MoSi2N4 [R3m, rhombohedral]
functional: ML-r2SCAN
modulus of rigidity (G): 77 GPa

Hf [P6_3/mmc, hexagonal], Pd at infinite dilution
functional: ML-r2SCAN
dissolution energy from the elemental solute: -0.31 eV

Fd-3m CoAl2O4(110) on Pnma CsPbBr3(010)
functional: ML-r2SCAN+rVV10
remark: this method failed a lab check
work of separation W_sep: 0.89 J/m2

GaSiTe3 [P-31m, trigonal], (0001) face
functional: ML-r2SCAN+rVV10
ionisation energy: 5.34 eV

Mo [Im-3m, cubic], Fe at infinite dilution
functional: ML-r2SCAN
dissolution energy from the elemental solute: 0.61 eV

CaGd2Zn2Si4 [C2/m, monoclinic]
functional: ML-r2SCAN
modulus of rigidity (G): 56 GPa

KLi3Ta4O12 [Im-3, cubic]
functional: ML-r2SCAN
heat of formation: -2.93 eV/atom

amorphous SiO2/HfO2 interface modified by a layer of cerium oxide
functional: ML-r2SCAN
remark: a learned potential made the glass; this method failed a lab check; the HfO2 is largely crystalline
Vt shift: -0.486 V

MgGa2HfO6 [P2_1/c, monoclinic], neutral vacant O site (VO), O-rich chemical potentials
functional: ML-r2SCAN+U
formation energy E_f: 5.04 eV

PdS2(001)/hexagonal MoTe2(0001) interface
functional: ML-r2SCAN+rVV10 with HSE06 band edges
barrier height for holes going from PdS2 to MoTe2: 0.00 eV

Mo2IrCu8 [C2/m]
functional: ML-r2SCAN
unscreened plasma frequency: 3.60 eV

P24La10.1Y1.8O36.5N27.6 glass
functional: ML-r2SCAN+rVV10
remark: a learned potential made the glass
Young's modulus of elasticity: 91 GPa

SiAsSbSe glass (atomic ratio Si:As:Sb:Se = 27:17:4:52)
functional: ML-r2SCAN with HSE06's shift
remark: a learned potential made the glass; this method failed a lab check
predicted Tauc optical gap: 1.90 eV

LaSb5O12(10-14)/Ag2O(110) interface
functional: ML-r2SCAN+rVV10 with HSE06 band edges
barrier height for holes going from LaSb5O12 to Ag2O: -1.64 eV

CsHBr2 [I4/mcm, tetragonal]
functional: ML-r2SCAN+rVV10
CBM effective mass: 0.39 mₑ

SrInGaSe4 [I-4, tetragonal]
functional: ML-r2SCAN+rVV10
CBM effective mass: 0.30 mₑ